Machine-learning estimates, not calculations

Task: estimate the ML-estimated r²SCAN+rVV10 result for Zn3P2(001) (P4_2/nmc) with a CoAl2O4(100) (Fd-3m) overlayer.
Answer: ideal work of separation 1.26 J m⁻²

Task: estimate the ML-estimated r²SCAN+rVV10 result for FePt(001) (P4/mmm) with a Zr3Si(100) (P4_2/n) overlayer.
Answer: ideal work of separation 4.51 J m⁻²

Q: What does ML-estimated r²SCAN+rVV10 give for YAg(111) (Pm-3m) with a NbN(100) (Fm-3m) overlayer?
A: The ideal work of separation is 1.88 J m⁻².

Q: What does ML-estimated r²SCAN+rVV10 give for Ag3PS4(100) (Pmn2_1) with an YNiSb(110) (F-43m) overlayer?
A: The ideal work of separation is 1.96 J m⁻².